Estimated by a model fitted to DFT

[ML-predicted r2SCAN+rVV10] film of P-31m BaSb2O6(11-20) on Cmcm SnSe(010): work per unit area to separate the interface into two free surfaces = 0.59 J/m^2
[ML-predicted r2SCAN+rVV10] film of R-3c Zr3O(10-11) on R-3m RbLuSe2(10-14) (remark: this method failed a lab check: work of separation): work per unit area to separate the interface into two free surfaces = 0.87 J/m^2
[ML-predicted r2SCAN+rVV10] film of F-43m ZnTe(100) on P-3m1 Rb2PtC2(10-10): work per unit area to separate the interface into two free surfaces = 0.35 J/m^2
[ML-predicted r2SCAN+rVV10] film of Fm-3m ScAs(100) on Fd-3m C(100) (remark: this method failed a lab check: work of separation): work per unit area to separate the interface into two free surfaces = 2.87 J/m^2
[ML-predicted r2SCAN+rVV10] Fm-3m TaN(100) on I-42m Cu2CdSnTe4(001) (remark: this method failed a lab check: work of separation): work per unit area to separate the interface into two free surfaces = 1.15 J/m^2
[ML-predicted r2SCAN+rVV10] film of R-3m Ba3Nb2O8(0001) on P6_3mc AlN(0001)A: work per unit area to separate the interface into two free surfaces = 2.47 J/m^2
[ML-predicted r2SCAN+rVV10] P21/m HfTe3(001) on P21 HfZrO4(001) [ferroelectric hafnia (100)] (remark: this method failed a lab check: work of separation): work per unit area to separate the interface into two free surfaces = 0.34 J/m^2
[ML-predicted r2SCAN+rVV10] film of Im-3m Nb(100) on C2/m Y2Si2O7(010) (remark: this method failed a lab check: work of separation): work per unit area to separate the interface into two free surfaces = 1.77 J/m^2
[ML-predicted r2SCAN+rVV10] film of C2/m CoGe(110) on Im-3m Ta(100): work per unit area to separate the interface into two free surfaces = 4.56 J/m^2
[ML-predicted r2SCAN+rVV10] film of R-3m Sr2NI(0001) on Pnma SrY2O4(100): work per unit area to separate the interface into two free surfaces = 0.24 J/m^2
[ML-predicted r2SCAN+rVV10] R-3m B13C2(0001) on Pnma LaGaO3(110) (remark: this method failed a lab check: work of separation): work per unit area to separate the interface into two free surfaces = 3.58 J/m^2
[ML-predicted r2SCAN+rVV10] film of P4_32_12 Y2Ge2O7(001) on Fm-3m Rb2PtCl6(100): work per unit area to separate the interface into two free surfaces = 0.62 J/m^2
[ML-predicted r2SCAN+rVV10] film of C2/c NdB3O6(10-1) on I4_1/a BaWO4(001): work per unit area to separate the interface into two free surfaces = 0.83 J/m^2
[ML-predicted r2SCAN+rVV10] film of P3_121 GaAsO4(0001) on Fm-3m Rb2Se(111): work per unit area to separate the interface into two free surfaces = 1.18 J/m^2
[ML-predicted r2SCAN+rVV10] film of Pnnm RuAs2(010) on Fm-3m MgO(100): work per unit area to separate the interface into two free surfaces = 0.47 J/m^2
[ML-predicted r2SCAN+rVV10] film of P4_132 Mo3Al2C(110) on Pm-3m SrZrO3(110) (remark: this method failed a lab check: work of separation): work per unit area to separate the interface into two free surfaces = 1.82 J/m^2
[ML-predicted r2SCAN+rVV10] film of I4/mmm TiAl3(112) on I4/mmm Mn2Au(001): work per unit area to separate the interface into two free surfaces = 3.02 J/m^2
[ML-predicted r2SCAN+rVV10] film of P4/mmm CoPt(100) on I-42d CuGaTe2(110) (remark: this method failed a lab check: work of separation): work per unit area to separate the interface into two free surfaces = 1.96 J/m^2
[ML-predicted r2SCAN+rVV10] P63/mmc Ta3AlC2(0001) on Fm-3m NbN(100): work per unit area to separate the interface into two free surfaces = 3.2 J/m^2
[ML-predicted r2SCAN+rVV10] film of P6_3/m Nb3S4(11-20) on Pnma Pt2Ge3(001): work per unit area to separate the interface into two free surfaces = 1.46 J/m^2
[ML-predicted r2SCAN+rVV10] film of Cmce Ga(001) on P4_2/mnm SnO2(100) (remark: this method failed a lab check: work of separation): work per unit area to separate the interface into two free surfaces = 0.95 J/m^2
[ML-predicted r2SCAN+rVV10] film of Fm-3m Rb2Se(111) on Pm-3m KMnF3(111): work per unit area to separate the interface into two free surfaces = 0.9 J/m^2
[ML-predicted r2SCAN+rVV10] film of Fm-3m VH2(110) on Fm-3m Cu(100): work per unit area to separate the interface into two free surfaces = 2.52 J/m^2
[ML-predicted r2SCAN+rVV10] I4/mcm Ta5Si3(110) on Fm-3m LaH2(111): work per unit area to separate the interface into two free surfaces = 2.36 J/m^2
[ML-predicted r2SCAN+rVV10] film of Im-3m Ta(100) on I-42m NiSi3P4(100) (remark: this method failed a lab check: work of separation): work per unit area to separate the interface into two free surfaces = 4.12 J/m^2
[ML-predicted r2SCAN+rVV10] P63/mmc PtSn(10-11) on P4/mmm TiAl(110): work per unit area to separate the interface into two free surfaces = 3.31 J/m^2
[ML-predicted r2SCAN+rVV10] film of Fm-3m Au(100) on Cmcm CaTi2O4(010): work per unit area to separate the interface into two free surfaces = 2.08 J/m^2
[ML-predicted r2SCAN+rVV10] interface between TiN(001) and CaMoO4(112) (remark: this method failed a lab check: a work of adhesion's change between two substrates): reversible work per unit area to separate the interface into two free surfaces = 0.83 J/m^2
[ML-predicted r2SCAN+rVV10] film of C2/c Nb2O5(100) on P6_3mc AlN(11-20): work per unit area to separate the interface into two free surfaces = 2.58 J/m^2
[ML-predicted r2SCAN+rVV10] film of P6_3/mmc Ti2AlN(0001) on I4/mcm CuAl2(101): work per unit area to separate the interface into two free surfaces = 3.91 J/m^2
[ML-predicted r2SCAN+rVV10] film of I4/mcm V5Si3(101) on Fm-3m Rh(111): work per unit area to separate the interface into two free surfaces = 5.54 J/m^2
[ML-predicted r2SCAN+rVV10] film of R-3m KPrTe2(10-14) on Pnma SrCaGe(100): work per unit area to separate the interface into two free surfaces = 0.69 J/m^2